| crystal | symmetry | system | theory | remark | result |
|---|---|---|---|---|---|
| Ca3MgRhO6 | R-3c | magnesium–rhodium anti-site defect pair, charge: 0 | ML-r2SCAN+U | - | formation energy of a close antisite pair 1.5 eV |
| Mn3H8C3N10(010) surface | C2/m | - | ML-r2SCAN+rVV10 | - | specific surface energy 0.4 J/m² |
| CaMgSn2 | Cmcm | - | ML-PBEsol + spin-orbit coupling | - | ρ(300 K) 42 μΩ cm |
| Zr(0001)/1L MoSSe (S side down) junction | - | - | ML-r2SCAN+rVV10 with HSE06 band edges | this method failed a lab check | electron barrier height 0.7 eV |
| CaNdYO4 | P-1 | - | ML-DFT-r2SCAN | - | heat of formation -3.5 eV/atom |
| Y(0001)/1L GeS junction | - | - | ML-r2SCAN+rVV10 with HSE06 band edges | this method failed a lab check | electron barrier height 1.1 eV |
| Fe5AgP4 | P4/mmm | - | ML-DFT-r2SCAN | - | shear modulus G 78 GPa |
| Li3Ga2C3(10-12) surface | P-3m1 | - | ML-RPBE | - | E_ads of CO (RPBE) -0.5 eV |
| InSnSiN3 | Pmn21 | - | ML-DFT-r2SCAN | - | ε_inf 6.8 |
| Zr3TiBi6Sb2O20 | R3c | - | ML-r2SCAN, averaged at 300 K, over all directions | - | average effective mass of holes 4 m_0 |
| Mn2Al2B | Cmcm | - | ML-DFT-r2SCAN | - | estimated VBM–CBM gap 0.0 eV |
| CsNb4Br11 | Pmma | bromine monovacancy, at the chemical potential limit most favorable to the defect | ML-r2SCAN+rVV10 with HSE06 band edges | further charges may be stable | formation energy ΔEf with the Fermi level at the center of the bandgap 1.3 eV |
| Pnma GdScO3(100) on P21/c LaTaO4(100) | - | - | ML-r2SCAN+rVV10 with HSE06 band edges | 4f levels left out | Ev(GdScO3) - Ev(LaTaO4) 0.4 eV |
| Ca12Cu2As3P3Au4 | Pc | at 300 K | ML-r2SCAN+rVV10 | - | lattice thermal conductivity without isotope scattering 1.2 W/(m K) |
| NaHF2(10-14) surface | R-3m | from the bulk band edges | ML-DFT-HSE06 | - | ionization energy 10.1 eV |
| Sr4InTaO8(100) surface | P21/c | from the bulk band edges | ML-DFT-HSE06 | - | ionization energy 5.5 eV |
| Sr6Mg2Sc2Bi4O17 | P21/m | - | ML-DFT-r2SCAN | - | shear modulus G 48 GPa |
| Sn(VO4)F | Pnma | - | ML-DFT-r2SCAN | - | static εr 9 |
| Ru(10-11)/1L Sb2Te3 junction | - | - | ML-r2SCAN+rVV10 | - | work of adhesion W_adh for rigid separation 3.0 J/m² |
| C7H10CoN2O6 | P-1 | - | ML-DFT-HSE06 | - | estimated VBM–CBM gap 3.7 eV |
| CaSc2Te4 | R-3m | at 300 K | ML-r2SCAN+rVV10 | - | lattice thermal conductivity without isotope scattering 4 W/(m K) |
| LaLu0.75Al0.25O3/SrSnO3 heterojunction on a (001) LaGa0.5Sc0.5O3 substrate | - | - | an ML model of a dielectric-dependent hybrid + spin-orbit coupling | this method failed a lab check | Ec(SrSnO3) - Ec(LaAl0.25Lu0.75O3) -3.1 eV |
| Pt2SnO6(001) surface | Pm | - | ML-DFT-r2SCAN | - | ionization energy 7.3 eV |
| CaAu2O4 | P1 | - | ML-DFT-r2SCAN | - | direction-averaged coefficient of linear thermal expansion (CLTE) at 300 K 9 ×10⁻⁶ K⁻¹ |
| Ce4NSe3Cl3(110) surface | Cmc21 | - | ML-DFT-r2SCAN | - | specific surface energy 0.4 J/m² |
| amorphous La0.9Al0.1O1.5 on Si | - | - | ML-r2SCAN with hybrid band edges | a learned potential made the glass; this method failed a lab check | conduction-band offset ΔEc (La0.9Al0.1O1.5 minus Si) 1.9 eV |
| NaTlCoCl4 | P42/mmc | - | ML-r2SCAN+U+rVV10 | without LO-TO splitting | highest Γ-point phonon frequency 324 cm⁻¹ |
| TlHg5F11 | C2/m | thallium diffusing interstitially, ion charge: 1, path: the easiest | ML-HSE06 on a learned potential's paths | - | migration energy 0.6 eV |
| NbO in contact with AlN(000-1) | - | - | ML-r2SCAN with HSE06 band edges | this method failed a lab check | electron barrier height 2.0 eV |
| Li2MgBr4(110) surface | Cmmm | - | ML-DFT-r2SCAN | - | ionization energy 7.2 eV |
| C22H30N4O6 | P-1 | - | ML-DFT-HSE06 | - | estimated VBM–CBM gap 3.8 eV |
| K8CuSe | P3m1 | - | ML-DFT-PBEsol | - | ρ(300 K) 9 μΩ cm |